GaSi₃ in P3, #143, (112̄1) face
functional: ML-GGA-PBEsol
work function: 4.61 eV

ZnGa₂O₄ in R3, #146, Oᵢ center
functional: ML-HSE
remark: further charges may be stable
transition level above valence band (0/-1): 2.66 eV

Zr₃GeO₈(101) with a BaAg₅(101̄0) overlayer
functional: ML-r2SCAN+rVV10 with HSE06 band edges
remark: this method failed a lab check
electron barrier: 1.52 eV

amorphous 31.6Al₂O₃–55.3HfO₂–13.2WO₃ (mol%)
functional: ML-r2SCAN+rVV10
remark: a learned potential made the glass
density: 6.57 g/cm³

CsCdBr3 in P63/mmc, La on Cd's site
functional: ML-r2SCAN+rVV10 with HSE06 band edges
remark: further charges may be stable
transition level above valence band (0/-1): 3.46 eV

AlN/In0.0625Al0.375Ga0.5625N on GaN(0001)
functional: ML-HSE06 + SOC
remark: this method failed a lab check
hole barrier from the first layer into the second: -0.33 eV

TiScB₃ in Cmcm, #63, (010) face
functional: ML-r²SCAN
work function: 3.40 eV

amorphous 53Nb₂O₅–41Al₂O₃–6Ta₂O₅ (mol%)
functional: ML-r2SCAN with HSE06's shift
remark: a learned potential made the glass; this method failed a lab check
estimated Tauc gap: 4.34 eV

amorphous 75HfO₂–25Ga₂O₃ (mol%)
functional: ML-r²SCAN
remark: a learned potential made the glass
static dielectric constant: 16.0

ScGa₃Ni₂Cl₁₅ in P1̄, #2
functional: ML-r2SCAN+U
shear modulus: 7.3 GPa

In₀.₃₇₅Ga₀.₆₂₅As/GaP heterojunction grown on AlP(001)
functional: ML-HSE06 + SOC
remark: this method failed a lab check
hole barrier from the first layer into the second: 0.83 eV

Ca3Ge2Se2S3 in P21
functional: ML-r2SCAN+rVV10
energy of formation: -1.56 eV/atom

C₁₈H₁₂O₁₄Y₂ in P1̄, #2
functional: ML-r2SCAN+rVV10, without spin-orbit coupling, averaged at 300 K, over all directions
mean hole mass: 10.8 mₑ

Ba₃Nd₁₂Sc₅Sn₁₈Te₆ in Cmc2₁, #36, V_Sn× center, Sn-rich
functional: ML-r2SCAN+rVV10
defect formation energy: 1.30 eV

GaHgSbP₂ in P1, #1, at 300 K
functional: ML-r²SCAN
isotopically pure lattice thermal conductivity: 1.91 W/(m K)

ScIr2 on InAlP2(001)
functional: ML-r2SCAN with HSE06 band edges
remark: this method failed a lab check
electron barrier: 0.84 eV